Machine-learning estimates, not calculations

With estimated r2SCAN+rVV10, we obtain for R3c LiTaO₃(112̄0) with an Im3̄m V(100) overlayer (remark: this method failed a lab check: work of separation) a work of separation of 2.49 J m-2.
Calculations on Pnnm CrB₄(101) with a Pm3̄m YMg(110) overlayer with estimated r2SCAN+rVV10 yield a work of separation of 2.98 J m-2.
With estimated r2SCAN+rVV10, we obtain for C2/m TaSb₂(201̄) with a P4/mmm CoPt(101) overlayer a work of separation of 2.42 J m-2.
With estimated r2SCAN+rVV10, we obtain for P6₃/mmc Hf₂S(101̄0) with a Pm3̄m NdB₆(111) overlayer a work of separation of 1.59 J m-2.
With estimated r2SCAN+rVV10, we obtain for R3̄m RbTmO₂(0001) with a R3̄m YOF(0001) overlayer a work of separation of 0.18 J m-2.
With estimated r2SCAN+rVV10, we obtain for Fm3̄m Ir(100) with a Pm3̄m YMg(111) overlayer a work of separation of 4.5 J m-2.
With estimated r2SCAN+rVV10, we obtain for P6₃/mmc Ti₂GaN(0001) with a P2₁2₁2 Pd₇Se₄(010) overlayer a work of separation of 4.18 J m-2.
Calculations on P6₃mc CdS(101̄0) with a Pm3̄m LaPb₃(111) overlayer with estimated r2SCAN+rVV10 (remark: this method failed a lab check: work of separation) yield a work of separation of 0.8 J m-2.
Calculations on Pm-3m LaCd(110) on Fm-3m Ir2P(110) with estimated r2SCAN+rVV10 yield a work of separation of 3.73 J m-2.
Calculations on Pm3̄m TiIr₃(110) with a P6₃/mmc AlTi₄N₃(0001) overlayer with estimated r2SCAN+rVV10 yield a work of separation of 5.89 J m-2.
Calculations on P4/mmm TiAl(001) on P-3m1 SrMg2Sb2(0001) with estimated r2SCAN+rVV10 (remark: this method failed a lab check: work of separation) yield a work of separation of 2.03 J m-2.
With estimated r2SCAN+rVV10, we obtain for C2/m Sr2Ru3O10(10-1) on P21/c Ca3WO6(001) (remark: this method failed a lab check: work of separation) a work of separation of 1.63 J m-2.
Calculations on R3̄m NaYS₂(0001) with an Im3̄m Cr(100) overlayer with estimated r2SCAN+rVV10 (remark: this method failed a lab check: work of separation) yield a work of separation of 0.45 J m-2.
With estimated r2SCAN+rVV10, we obtain for I41/a BaWO4(001) on Cmme Pb2OClF(010) a work of separation of 0.53 J m-2.
With estimated r2SCAN+rVV10, we obtain for the Mo(110)/TiSi₂(001) (C49 structure) interface (remark: this method has passed no lab check, and failed one on pairs that react) a work of separation of 4.07 J m-2.
Calculations on Cmce BaSiN₂(010) with a P6₃/mmc Ho(0001) overlayer with estimated r2SCAN+rVV10 (remark: this method failed a lab check: work of separation) yield a work of separation of 1.02 J m-2.